A fitted model's guesses for known or invented materials (not first-principles results).

β-In0.5Ga1.5O3/β-Al0.25In0.5Ga1.25O3 on β-Ga2O3(001)
functional: an ML model of a dielectric-dependent hybrid with spin–orbit coupling
remark: this method failed a lab check
conduction-band offset (β-Al<sub>0.25</sub>In<sub>0.5</sub>Ga<sub>1.25</sub>O<sub>3</sub> minus β-In<sub>0.5</sub>Ga<sub>1.5</sub>O<sub>3</sub>): 0.14 eV

interface of NaTa<sub>0.25</sub>Nb<sub>0.75</sub>O<sub>3</sub> with SrTiO<sub>3</sub>, strained to SrTiO<sub>3</sub> (001)
functional: an ML model of a dielectric-dependent hybrid with spin–orbit coupling
remark: this method failed a lab check
conduction-band offset (SrTiO<sub>3</sub> minus NaTa<sub>0.25</sub>Nb<sub>0.75</sub>O<sub>3</sub>): 0.25 eV

interface of PbSnO<sub>3</sub> with SrGeO<sub>3</sub>, strained to KTa<sub>0.25</sub>Nb<sub>0.75</sub>O<sub>3</sub> (001)
functional: an ML model of a dielectric-dependent hybrid with spin–orbit coupling
remark: this method failed a lab check
conduction-band offset (SrGeO<sub>3</sub> minus PbSnO<sub>3</sub>): -1.50 eV

interface of K<sub>0.5</sub>Ag<sub>0.5</sub>NbO<sub>3</sub> with SrGeO<sub>3</sub>, strained to BaZrO<sub>3</sub> (001)
functional: an ML model of a dielectric-dependent hybrid with spin–orbit coupling
remark: this method failed a lab check
conduction-band offset (SrGeO<sub>3</sub> minus K<sub>0.5</sub>Ag<sub>0.5</sub>NbO<sub>3</sub>): -0.88 eV